Task: estimate the ML-HSE06 result for MoErF6 in Fm-3m, cubic (remark: 4f levels left out).
Answer: predicted bandgap 4.60 eV

Q: What does an ML model of a dielectric-dependent hybrid+SOC give for PbGeO3/CaSnO3 on CaTiO3(001) (remark: this method failed a lab check)?
A: The valence band offset (PbGeO3 relative to CaSnO3) is 1.61 eV.

Q: What does ML-r2SCAN+rVV10 give for a dilute Ag solute in C in P63/mmc?
A: The heat of solution ΔH_sol from the pure element is 7.61 eV.

Task: estimate the ML-r²SCAN result for Fe68Hf8B24 glass (remark: a learned potential made the glass; the modulus is about 15% above a fully relaxed glass's).
Answer: Young's modulus E 174 GPa

Q: What does ML-GW (G0W0 from r2SCAN) give for Mg3La2N4 in P3m1, trigonal?
A: The predicted bandgap is 2.16 eV.

Task: estimate the ML-RPBE result for a HgAg5Ti(111) slab in Pmma, orthorhombic.
Answer: adsorption energy of atomic carbon at the GGA-RPBE level 2.80 eV

Q: What does an ML model of a dielectric-dependent hybrid+SOC give for the NaSbO3–CaTiO3 heterointerface on a (001) LaGaO3 substrate (remark: this method failed a lab check)?
A: The conduction band offset (CaTiO3 relative to NaSbO3) is 1.37 eV.

Q: What does ML-r²SCAN give for amorphous (La2O3)0.85(B2O3)0.15 (remark: a learned potential made the glass)?
A: The zero-frequency dielectric constant is 24.4.

Task: estimate the ML-r²SCAN result for Ti6VAl3 in P21/m.
Answer: K0 115 GPa

Task: estimate the ML-r2SCAN+rVV10 result for amorphous Si37C63 (at.%, 2.719 g/cm3) (remark: a learned potential made the glass).
Answer: formation energy E_f 0.42 eV per atom

Task: estimate the ML-r²SCAN result for the (0001) surface of Sc5Pb3Sb in P63/mcm.
Answer: surface energy σ 1.00 J/m2

Task: estimate the ML model of the study of adsorption in HSE06 (starting from r2SCAN's structures) result for a Zn2NiPr(010) slab in Cmcm, orthorhombic.
Answer: HSE06 adsorption energy of CO -1.36 eV